Learned estimates of DFT results for real and hypothetical materials (not first-principles results).

an ML model of a dielectric-dependent hybrid with spin–orbit coupling gives the Sr0.5Ca0.5Zr0.75Sn0.25O3/PbZrO3 heterojunction on a (001) PbZrO3 substrate (remark: this method failed a lab check) a valence band offset (Sr0.5Ca0.5Zr0.75Sn0.25O3 relative to PbZrO3) of -1.33 eV.
an ML model of a dielectric-dependent hybrid with spin–orbit coupling predicts that AgTa0.5Nb0.5O3/LaAl0.5In0.5O3 on SrTiO3(001) (remark: this method failed a lab check) has a valence band offset (AgTa0.5Nb0.5O3 relative to LaAl0.5In0.5O3) of 0.99 eV.
an ML model of a dielectric-dependent hybrid with spin–orbit coupling gives the SrSn0.5Hf0.5O3/BaHf0.25Zr0.75O3 heterojunction on a (001) Sr0.5Pb0.5HfO3 substrate (remark: this method failed a lab check) a valence band offset (SrHf0.5Sn0.5O3 relative to BaZr0.75Hf0.25O3) of -0.24 eV.
an ML model of a dielectric-dependent hybrid with spin–orbit coupling predicts that the β-Ga0.75Al1.25O3/β-Ga2O3 heterojunction on a (010) β-Al0.25Ga1.75O3 substrate (remark: this method failed a lab check) has a valence band offset (β-Al1.25Ga0.75O3 relative to β-Ga2O3) of -0.06 eV.
an ML model of a dielectric-dependent hybrid with spin–orbit coupling gives the SrZrO3/YInO3 heterojunction on a (001) AgTaO3 substrate (remark: this method failed a lab check) a valence band offset (SrZrO3 relative to YInO3) of -0.68 eV.
an ML model of a dielectric-dependent hybrid with spin–orbit coupling gives β-In0.5Ga1.5O3/β-Al1.5In0.5O3 on β-Al1.5In0.5O3(−201) (remark: this method failed a lab check) a valence band offset (β-In0.5Ga1.5O3 relative to β-Al1.5In0.5O3) of 0.41 eV.
an ML model of a dielectric-dependent hybrid with spin–orbit coupling gives KTa0.5Nb0.5O3/SrZrO3 on BaSn0.5Ti0.5O3(001) (remark: this method failed a lab check) a valence band offset (KTa0.5Nb0.5O3 relative to SrZrO3) of 0.51 eV.
an ML model of a dielectric-dependent hybrid with spin–orbit coupling predicts that the Y0.5La0.5ScO3/PbTiO3 heterojunction on a (001) SrTiO3 substrate (remark: this method failed a lab check) has a valence band offset (La0.5Y0.5ScO3 relative to PbTiO3) of -1.11 eV.